Ca2FZrTe5 (space group Cmc2_1) by ML-r2SCAN+rVV10 -> ħω_p 2.64 eV